Rough figures, taken from calculations and perturbed at random

InP, Co in interstitial configuration with charge +1, zinc-blende, unpaired electrons: 2 / approximate r2SCAN (remark: The search reached its limit of time before it had tried every likely hop, so a lower path is likelier than usual) / rate-limiting migration barrier (in all three dimensions) 0.7 eV